ML-r2SCAN predicts that the (100) surface of Ni5S2 [C2/c, no. 15] has a r²SCAN ΔE_ads(O) of 1.02 eV.
ML-r2SCAN+rVV10 gives rhombohedral Sr2NBr(10-14) covered by face-centered cubic Pd(110) (remark: this method failed a lab check) a work per unit area to separate the interface into two free surfaces of 1.84 J m-2.
an ML model of a dielectric-dependent hybrid+SOC predicts that the PbHfO3/CaSnO3 heterojunction on a (001) SrZrO3 substrate (remark: this method failed a lab check) has a band offset VBM(PbHfO3) − VBM(CaSnO3) of 1.40 eV.
ML-r2SCAN+rVV10 and PBEsol+U predicts that MnSc2Se2O2 [C2] has a clamped-ion dielectric permittivity ε(∞) of 7.82.
ML-r2SCAN gives the (112) surface of Sc4Ta12Mn3In [I-4m2, no. 119] a WF of 3.68 eV.
ML-r2SCAN with HSE06 band edges predicts that Sc3In on top of Ge(110) (remark: this method failed a lab check) has an n-type SBH of 0.47 eV.
an ML model of a learned potential predicts that a-Si–As–Te (19 at.% Si, 4 at.% As and 77 at.% Te) has a mass density of 4.87 g/cm³.
ML-HSE06+SOC gives the Cd0.875Mg0.125S0.5Se0.5/In0.0625Al0.8125Ga0.125As0.1875P0.8125 heterojunction on a (110) In0.3125Al0.25Ga0.4375As substrate (remark: this method failed a lab check) a band offset VBM(Cd0.875Mg0.125S0.5Se0.5) − VBM(In0.0625Al0.8125Ga0.125As0.1875P0.8125) of -0.58 eV.
ML-r2SCAN+rVV10 with HSE06 band edges gives the hexagonal Sr(10-11)/B1 MgO(100) interface (remark: this method failed a lab check) an n-type SBH of 1.90 eV.
ML-HSE06 gives Fr3SrZnNiMoF12 [P1, no. 1] a predicted E_gap of 3.83 eV.
ML-r2SCAN with HSE06's shift predicts that amorphous boron yttrium oxide (Y/(B+Y) = 0.09) (remark: a learned potential made the glass; this method failed a lab check) has a predicted optical band gap Eg from the Tauc plot of 7.24 eV.
ML-r2SCAN predicts that LaY8Lu3In4O4 [P4/mmm, no. 123] has an enthalpy of formation of -1.59 eV/atom.
ML-r2SCAN predicts that NbFeCoZn [F-43m, no. 216] has an unscreened plasma frequency of 2.50 eV.
ML-r2SCAN+rVV10 gives a Tl(10-10) contact to single-layer arsenene an unrelaxed work of adhesion of 0.42 J m-2.
ML-r2SCAN predicts that the (101) surface of Au2Ge [I4/mmm] has a WF of 4.78 eV.
ML-r2SCAN gives a crystalline Al3Mo/a-ZrO2 stack (remark: a learned potential made the glass) an unrelaxed W_sep of 2.09 J m-2.
ML-RPBE gives the (110) surface of Ge5Cs4 [I4/m] a RPBE adsorption energy of H of 0.35 eV.
ML-r2SCAN gives Zr4Sb3Rh3O20 [P6_3/mmc, no. 194] a directionally averaged lattice thermal conductivity κl at 300 K for a monoisotopic composition (Peierls–Boltzmann equation, r2SCAN) of 10.0 W m-1 K-1.
ML-r2SCAN+U predicts that BaTi8Cu4Mo2O24 [P6_3/m, no. 176] has an electron band mass of 3.1 m_e.
ML-r2SCAN+rVV10 with HSE06 band edges gives eulytine-type Bi4Ge3O12(110)/cubic ZnGa2O4(111), fit 3 a band offset VBM(Bi4Ge3O12) − VBM(ZnGa2O4) of -0.07 eV.
ML-r2SCAN+rVV10 predicts that amorphous Sr48Hf40Nb12 oxide (remark: a learned potential made the glass) has a formation energy E_f of -3.44 eV/atom.
ML-r2SCAN gives ZrTi4Co5 [P4/mmm, no. 123] an unscreened plasma frequency of 3.82 eV.
ML-r2SCAN+rVV10 gives a Sn(100) contact to single-layer BiOBr an unrelaxed work of adhesion of 0.28 J m-2.
ML-r2SCAN with HSE06's shift predicts that a-Si–Sb–S (7 at.% Si, 61 at.% Sb and 32 at.% S) (remark: a learned potential made the glass; this method failed a lab check) has a predicted optical band gap Eg from the Tauc plot of 0.47 eV.
ML-r2SCAN+rVV10 with HSE06 band edges gives a barium vacancy defect (VBa) in Ba2Tl2ZnP2Se9 [P1, no. 1] (under the most favorable growth conditions for the defect) (remark: further charges may be stable) an energy of defect formation with the Fermi level at the gap centre of 0.35 eV.
ML-r2SCAN gives RuGa on top of AlGaAs2(001) an interface energy E_int of 0.88 J m-2.
ML-r2SCAN+rVV10 predicts that Ta2O5(100) covered by RuAl(110) (remark: this method failed a lab check) has a reversible work per unit area to separate the interface into two free surfaces of 1.32 J m-2.
ML-r2SCAN+rVV10 predicts that Sr3SeS2 [Immm, no. 71] has a bulk modulus B of 51.4 GPa.
ML-r2SCAN+U gives PdCrSbO6 [P4_2nm, no. 102] a hole effective mass mp* of 9.8 m_e.
an ML model of a dielectric-dependent hybrid+SOC gives the β-Al0.25In0.25Ga1.5O3/β-In0.5Al1.5O3 heterojunction on a (010) β-Ga2O3 substrate (remark: this method failed a lab check) a band offset VBM(β-Al0.25In0.25Ga1.5O3) − VBM(β-Al1.5In0.5O3) of 0.24 eV.
ML-r2SCAN gives amorphous Cu61La39 (remark: a learned potential made the glass; the modulus is about 15% above a fully relaxed glass's) a Young's modulus (Y) of 39.6 GPa.
ML-r2SCAN+rVV10 gives a-SnSiAlOx (Sn:Si:Al = 80:13:7) (remark: a learned potential made the glass) a formation energy E_f of -1.95 eV/atom.